Estimated by a model fitted to DFT

a P4/nmm AcOCl (001)/P6₃/mmc CaIn₂P₂ (101̄0) junction was studied in estimated r²SCAN+rVV10, where its work of separation equals 0.2 J/m².
Within estimated r²SCAN+rVV10, P-6m2 TaN(10-10) on F-43m GaSb(110) (remark: this method failed a lab check: work of separation) is found to have a work of separation of 0.7 J/m².
Within estimated r²SCAN+rVV10, a Fm3̄m NbN (100)/F4̄3m ZnTe (100) junction (remark: this method failed a lab check: work of separation) is found to have a work of separation of 1 J/m².
a Fm3̄m TbAs (100)/I4/mmm WSi₂ (110) junction was studied in estimated r²SCAN+rVV10, where its work of separation equals 1.9 J/m².
Within estimated r²SCAN+rVV10, Fd-3m YRh2(110) on P213 CoSi(110) is found to have a work of separation of 3.8 J/m².
a P3̄m1 PtSe₂ (0001)/Fddd Ag₂SO₄ (001) junction was studied in estimated r²SCAN+rVV10 (remark: this method failed a lab check: work of separation), where its work of separation equals 0.4 J/m².
an I23 Bi₁₂GeO₂₀ (100)/Pa3̄ MgTe₂ (100) junction was studied in estimated r²SCAN+rVV10, where its work of separation equals 0.7 J/m².
the Au (111)/YF₃ (001) interface was studied in estimated r²SCAN+rVV10 (remark: this method failed a lab check: a work of adhesion's change between two substrates), where its work of separation equals 0.5 J/m².
Within estimated r²SCAN+rVV10, Fm-3m Co(100) on I4/mcm Ni2B(101) is found to have a work of separation of 4.4 J/m².
a Pbca PdSe₂ (001)/P3₁21 BaZnO₂ (011̄2) junction was studied in estimated r²SCAN+rVV10, where its work of separation equals 0.8 J/m².
a Pbcn Mo₂C (111)/Fm3̄m Au (100) junction was studied in estimated r²SCAN+rVV10, where its work of separation equals 3.3 J/m².
Within estimated r²SCAN+rVV10, a Fm3̄m Al (111)/R3̄m LiPb (101̄1) junction is found to have a work of separation of 1.1 J/m².
Within estimated r²SCAN+rVV10, a P4/mmm FePt (101)/I4̄2d AgInTe₂ (001) junction (remark: this method failed a lab check: work of separation) is found to have a work of separation of 1.7 J/m².
Fd-3m Si(110) on P-3m1 Ag2BaS2(0001) was studied in estimated r²SCAN+rVV10, where its work of separation equals 1.2 J/m².
Within estimated r²SCAN+rVV10, an I4̄ ZnAl₂Se₄ (100)/Ibam Na₃AgO₂ (001) junction is found to have a work of separation of 0.4 J/m².
Within estimated r²SCAN+rVV10, a Fd3̄m LaRh₂ (100)/Pnma TiSi (110) junction is found to have a work of separation of 3.4 J/m².